Machine-learning estimates for real and hypothetical materials (not simulated directly)

When NpK₂SiS₄ (Imma) is calculated with ML-r²SCAN+rVV10, the conduction-band effective mass is 6 mₑ.

We ran ML-r2SCAN meta-GGA on amorphous Co₀.₅₅Hf₀.₁₈Fe₀.₀₇B₀.₂ (remark: a learned potential made the glass; the modulus is about 15% above a fully relaxed glass's) and found that its Young's modulus is 168 GPa.

We ran ML-r2SCAN meta-GGA on NiGeN₂(100) surface (Pna2₁) (from the bulk band edges) and found that its E_vac − E_VBM is 5.4 eV.

We ran ML-r²SCAN+rVV10 with HSE06 band edges on a Ruddlesden-Popper Ba₂ZrS₄(001)/orthorhombic Ca₂Si(001) heterostructure and found that its valence-band edge of Ba₂ZrS₄ above that of Ca₂Si is -2.2 eV.

We ran ML-r2SCAN meta-GGA on amorphous hafnium aluminum silicon oxynitride (Al/(Hf+Al+Si) = 0.38, Si/(Hf+Al+Si) = 0.24, N/(N+O) = 0.5) (remark: a learned potential made the glass) and found that its static k value is 14.

We ran ML-RPBE on InTiCo₂(110) surface (Fm3̄m) and found that its E_ads(S) from RPBE is -2.6 eV.

When an In₀.₅₆₂₅Al₀.₁₂₅Ga₀.₃₁₂₅P/GaAs₁₋ₓSbₓ (x = 0.9375) heterostructure on InP(001) is calculated with ML-HSE06+SOC (remark: this method failed a lab check), the valence-band edge of In₀.₅₆₂₅Al₀.₁₂₅Ga₀.₃₁₂₅P above that of GaAs₀.₀₆₂₅Sb₀.₉₃₇₅ is -1.1 eV.

We ran ML-r²SCAN+rVV10 with HSE06 band edges on the fcc Pt(100)/defect chalcopyrite ZnAl₂Te₄(100) interface (remark: this method failed a lab check) and found that its electron injection barrier is 1.7 eV.

When Ca4NiTaO8 (Cmmm) is calculated with ML-r2SCAN meta-GGA, the compression modulus is 134 GPa.

We ran ML-r2SCAN meta-GGA on MnNiLa₂O₆ (P1) and found that its enthalpy of formation is -2.8 eV per atom.

When GaIrRhV(116) surface (I4̄m2) is calculated with ML-r2SCAN meta-GGA, the workfunction is 4.6 eV.

When Ni₇Er₄Si₆ (Im3̄m) is calculated with ML-r2SCAN meta-GGA, the electrical resistivity at 300 K is 46 uOhm cm.

We ran ML-r2SCAN meta-GGA on the Rh₃Al/ZrO₂ interface (remark: a learned potential made the glass; this method failed a lab check) and found that its eWF is 4.5 eV.

When the interface between α-FeSi₂ and 6H-SiC(0001̄) is calculated with ML-r2SCAN meta-GGA, the interface energy E_int is 1.5 J m⁻².

We ran ML-r²SCAN+rVV10 with HSE06 band edges on monolayer ZrS₃ on a Bi(0001) electrode (remark: this method failed a lab check) and found that its electron injection barrier is 0.1 eV.

We ran ML-r²SCAN and HSE06 on C5H4N2O3S2 (P-1) and found that its high-frequency dielectric constant is 3.2.

We ran ML-r2SCAN meta-GGA on Bi dissolved in Co (hcp) at 500 K and found that its ΔG_seg at grain boundaries is -1.0 eV.

We ran ML-r2SCAN meta-GGA on a neutral vacant Ti site in TaTiLaO₆ (Pna2₁) (Ti-rich) and found that its formation energy E_f is 14.7 eV.

We ran ML-HSE06 hybrid DFT on a vacant Cu site in AlCuTe₂ (I4̄2d) (remark: further charges may be stable) and found that its (0/-1) level relative to the valence band maximum is 0.1 eV.

We ran an ML model of the study of adsorption in HSE06+D4 (starting from r²SCAN's structures) on Au₂Ru(101) surface (Pnnm) and found that its H* adsorption energy ΔE_ads (hybrid DFT, HSE06+D4) is -0.4 eV.

We ran ML-r2SCAN meta-GGA on Ac3YO6 (Cmc21) and found that its ion-clamped dielectric constant (r²SCAN) is 3.9.

When Ir₄Sr₃RbCsC₄ (P4/mmm) is calculated with ML-r²SCAN+rVV10, the enthalpy of formation is -0.2 eV per atom.

When a dilute Mo impurity in Ir (Fm3̄m) is calculated with ML-r2SCAN meta-GGA, the enthalpy of solution from the pure element is -1.2 eV.

When the interface between PtCoO₂ and AlP(110) is calculated with ML-r2SCAN meta-GGA, the interface energy E_int is -3.3 J m⁻².

When the cubic ScPt(110)/rock-salt KH(100) interface is calculated with ML-r²SCAN+rVV10 with HSE06 band edges (remark: this method failed a lab check), the electron injection barrier is 0.8 eV.

We ran ML-r2SCAN meta-GGA on TaSiP(001) surface (Pnma) and found that its E_surf is 1.6 J m⁻².

When PdHfLi (I4mm) is calculated with ML-r2SCAN meta-GGA, the compression modulus is 85 GPa.

When monolayer BiOI on a Tl(101̄0) electrode is calculated with ML-r²SCAN+rVV10 with HSE06 band edges (remark: this method failed a lab check), the electron injection barrier is -0.5 eV.

When TaPt2 on CdS(000-1) is calculated with ML-r2SCAN meta-GGA, the interface energy E_int is 1.2 J m⁻².

We ran ML-r²SCAN+rVV10 on GaBiO₃(010) surface (Pcca) and found that its E_vac − E_VBM is 5.0 eV.

We ran ML-r²SCAN+rVV10 on the silver–selenium anti-site defect pair in Ag₂Se (Fm3̄m) (charge: 0) and found that its energy required to interchange two atoms on nearby lattice sites is 2.5 eV.

We ran ML-r²SCAN+rVV10 on orthorhombic MgSiN₂(010)/α-V₃S(110) (remark: this method failed a lab check) and found that its work of interfacial separation is 2.5 J m⁻².